Output of a DFT surrogate for materials that may not exist.

ML-HSE run on Li3TbTe3 (R-3), point defect Bi_Te (remark: further charges may be stable; 4f levels left out) finished: transition level above valence band (0/-1) = 0.9 eV
ML-r²SCAN run on Ti5Fe2SiC5 (P4/mmm), (100) surface finished: surface energy = 2.1 J/m2
ML-HSE run on CaNiO3 (Pmmm) finished: predicted band gap = 0.0 eV
ML-r2SCAN+rVV10 run on Ta11.8La8.9Hf6.6Ti5.6O67.2 glass (remark: a learned potential made the glass) finished: density = 7.2 g/cm³